# Estimates from a network trained on simulations for materials that may not exist

## GaAs0.3125P0.6875/gallium arsenide heterojunction, pseudomorphic on GaAs0.6875Sb0.3125(001)
ML-HSE06 + SOC results
remark: this method failed a lab check
conduction band step from GaAs0.3125P0.6875 to GaAs: -0.2 eV

## Hg0.5Cd0.5Te/Zn0.4375Mg0.5625Te on ZnTe(001)
ML-HSE06 + SOC results
remark: this method failed a lab check
conduction band step from Hg0.5Cd0.5Te to Zn0.4375Mg0.5625Te: 1.3 eV

## In0.9375Ga0.0625As/In0.4375Ga0.5625As0.3125Sb0.6875 heterojunction, pseudomorphic on In0.875Ga0.125As(001)
ML-HSE06 + SOC results
remark: this method failed a lab check
conduction band step from In0.9375Ga0.0625As to In0.4375Ga0.5625As0.3125Sb0.6875: 0.5 eV

## In0.5625Ga0.4375As/Hg0.3125Zn0.6875Se heterojunction, pseudomorphic on InSb(001)
ML-HSE06 + SOC results
remark: this method failed a lab check
conduction band step from In0.5625Ga0.4375As to Hg0.3125Zn0.6875Se: 0.2 eV

## Ge/Zn0.875Cd0.125Se on In0.49Ga0.51As(001)
ML-HSE06 + SOC results
remark: this method failed a lab check
conduction band step from Ge to Zn0.875Cd0.125Se: 0.3 eV

## indium phosphide/GaAs0.125Sb0.875 heterojunction, pseudomorphic on InP(001)
ML-HSE06 + SOC results
remark: this method failed a lab check
conduction band step from InP to GaAs0.125Sb0.875: 0.5 eV

## In0.9375Ga0.0625As0.0625P0.9375/In0.4375Al0.5625As heterojunction, pseudomorphic on InP(110)
ML-HSE06 + SOC results
remark: this method failed a lab check
conduction band step from In0.9375Ga0.0625As0.0625P0.9375 to In0.4375Al0.5625As: 0.3 eV

## MgS0.5Se0.5/gallium arsenide heterojunction, pseudomorphic on InAs(001)
ML-HSE06 + SOC results
remark: this method failed a lab check
conduction band step from MgS0.5Se0.5 to GaAs: -1.0 eV

## In0.1875Ga0.8125As0.5625P0.4375/In0.375Ga0.625As0.375P0.625 on GaAs(001)
ML-HSE06 + SOC results
remark: this method failed a lab check
conduction band step from In0.1875Ga0.8125As0.5625P0.4375 to In0.375Ga0.625As0.375P0.625: 0.0 eV

## aluminum arsenide/Al0.4375Ga0.5625As0.75P0.25 heterojunction, pseudomorphic on InP(110)
ML-HSE06 + SOC results
remark: this method failed a lab check
conduction band step from AlAs to Al0.4375Ga0.5625As0.75P0.25: -0.2 eV

## In0.5Al0.5As/MgS0.5625Te0.4375 heterojunction, pseudomorphic on InAs(001)
ML-HSE06 + SOC results
remark: this method failed a lab check
conduction band step from In0.5Al0.5As to MgS0.5625Te0.4375: 0.9 eV

## GaAs0.625P0.375/Cd0.25Mg0.75S0.4375Se0.5625 on Zn0.5Cd0.5Se(001)
ML-HSE06 + SOC results
remark: this method failed a lab check
conduction band step from GaAs0.625P0.375 to Cd0.25Mg0.75S0.4375Se0.5625: 0.2 eV